Machine-learning estimates, not calculations

{"compound": "Cc Cu2SnS3(010) on C2/m Zn2V2O7(021)", "method": "ML-predicted r²SCAN+rVV10", "work of separation [J/m²]": 0.9}
{"compound": "TiRu(100) [Pm3̄m] on Nb₆C₅(111̄) [C2/m]", "method": "ML-predicted r²SCAN+rVV10", "work of separation [J/m²]": 4.4}
{"compound": "ZrTe₂(0001) [P3̄m1] on BaSiF₆(112̄0) [R3̄m]", "method": "ML-predicted r²SCAN+rVV10", "remark": "this method failed a lab check: work of separation", "work of separation [J/m²]": 0.2}
{"compound": "YB₆(111) [Pm3̄m] on Ag₂SO₄(001) [Fddd]", "method": "ML-predicted r²SCAN+rVV10", "remark": "this method failed a lab check: work of separation", "work of separation [J/m²]": 1.6}
{"compound": "ZrO₂(111) [Fm3̄m] on NdPO₄(001) [P2₁/c]", "method": "ML-predicted r²SCAN+rVV10", "work of separation [J/m²]": 1.4}
{"compound": "P6/mmm HfB2(11-20) on R-3m GeSb2Te4(0001)", "method": "ML-predicted r²SCAN+rVV10", "remark": "this method failed a lab check: work of separation", "work of separation [J/m²]": 1.2}
{"compound": "TaO₂(100) [P4₂/mnm] on PtSe₂(0001) [P3̄m1]", "method": "ML-predicted r²SCAN+rVV10", "work of separation [J/m²]": 0.3}
{"compound": "Pmmn Ag3Sn(001) on I4/m Nb5Te4(110)", "method": "ML-predicted r²SCAN+rVV10", "work of separation [J/m²]": 0.9}
{"compound": "Pnma LaScO3(001) on P-43m Cu3VSe4(110)", "method": "ML-predicted r²SCAN+rVV10", "work of separation [J/m²]": 0.9}
{"compound": "TaN(112̄0) (ε-TaN type) with a Co(0001) overlayer", "method": "ML-predicted r²SCAN+rVV10", "remark": "this method has passed no lab check, and failed one on pairs that react", "work of separation [J/m²]": 2.8}
{"compound": "LaGa₂(101̄2) [P6/mmm] on PbSe(100) [Fm3̄m]", "method": "ML-predicted r²SCAN+rVV10", "remark": "this method failed a lab check: work of separation", "work of separation [J/m²]": 1.5}
{"compound": "Pm-3n V3Sn(100) on I41/amd TbVO4(110)", "method": "ML-predicted r²SCAN+rVV10", "remark": "this method failed a lab check: work of separation", "work of separation [J/m²]": 2.2}
{"compound": "RbHoS₂(0001) [R3̄m] on BaS₃(101) [P4̄2₁m]", "method": "ML-predicted r²SCAN+rVV10", "work of separation [J/m²]": 0.5}
{"compound": "LuMg(100) [Pm3̄m] on Ca₂GeO₄(100) [Pnma]", "method": "ML-predicted r²SCAN+rVV10", "remark": "this method failed a lab check: work of separation", "work of separation [J/m²]": 1.2}
{"compound": "I4/mmm WSi2(001) on P63/mmc ZrNi3(10-11)", "method": "ML-predicted r²SCAN+rVV10", "work of separation [J/m²]": 5.2}
{"compound": "Co2Si-structured Ni₂Si(210) with a Zr(0001) overlayer", "method": "ML-predicted r²SCAN+rVV10", "remark": "this method has passed no lab check, and failed one on pairs that react", "work of separation [J/m²]": 4.2}
{"compound": "NbAu₂(101̄0) [P6/mmm] on NbRh₃(111) [Pm3̄m]", "method": "ML-predicted r²SCAN+rVV10", "work of separation [J/m²]": 5.2}
{"compound": "RbLaS₂(101̄4) [R3̄m] on NbFeSb(110) [F4̄3m]", "method": "ML-predicted r²SCAN+rVV10", "work of separation [J/m²]": 1}
{"compound": "SrNb₄O₆(001) [P4/mmm] on AcH₂(111) [Fm3̄m]", "method": "ML-predicted r²SCAN+rVV10", "work of separation [J/m²]": 1.3}
{"compound": "TaAs(001) [I4₁md] on Rh(111) [Fm3̄m]", "method": "ML-predicted r²SCAN+rVV10", "work of separation [J/m²]": 6.1}
{"compound": "P63/mcm Nb5N6(0001) on Fm-3m Au(111)", "method": "ML-predicted r²SCAN+rVV10", "work of separation [J/m²]": 2.6}
{"compound": "SnO(001) [P4/nmm] on In₆S₇(001) [P2₁/m]", "method": "ML-predicted r²SCAN+rVV10", "work of separation [J/m²]": 0.3}
{"compound": "P63/mmc SrAgP(10-10) on R-3m KHoS2(10-14)", "method": "ML-predicted r²SCAN+rVV10", "work of separation [J/m²]": 0.8}
{"compound": "Cr₃Si(100) [Pm3̄n] on AgLaOS(001) [P4/nmm]", "method": "ML-predicted r²SCAN+rVV10", "remark": "this method failed a lab check: work of separation", "work of separation [J/m²]": 2.4}
{"compound": "Ir(111) [Fm3̄m] on Y₅Si₃(0001) [P6₃/mcm]", "method": "ML-predicted r²SCAN+rVV10", "work of separation [J/m²]": 4.4}
{"compound": "LaSF(001) [P4/nmm] on InGaN₂(100) [Pmc2₁] [wurtzite (11-20)]", "method": "ML-predicted r²SCAN+rVV10", "work of separation [J/m²]": 1.9}
{"compound": "NdHg(110) [Pm3̄m] on MoN(112̄0) [P6₃mc]", "method": "ML-predicted r²SCAN+rVV10", "work of separation [J/m²]": 2.9}
{"compound": "KZnF₃(110) [Pm3̄m] on RbDyS₂(101̄4) [R3̄m]", "method": "ML-predicted r²SCAN+rVV10", "work of separation [J/m²]": 0.7}
{"compound": "Pd₃Sn(111) [Pm3̄m] on K₂Se(111) [Fm3̄m]", "method": "ML-predicted r²SCAN+rVV10", "remark": "this method failed a lab check: work of separation", "work of separation [J/m²]": 0.7}
{"compound": "Mo₅Si₃(110) [I4/mcm] on V₅Si₃(110) [I4/mcm]", "method": "ML-predicted r²SCAN+rVV10", "work of separation [J/m²]": 5.9}
{"compound": "NbAs₂(201̄) [C2/m] on Rh(111) [Fm3̄m]", "method": "ML-predicted r²SCAN+rVV10", "work of separation [J/m²]": 3.5}
{"compound": "Cmcm ZrSi2(010) on I-4 ZnAl2Se4(100)", "method": "ML-predicted r²SCAN+rVV10", "remark": "this method failed a lab check: work of separation", "work of separation [J/m²]": 1.1}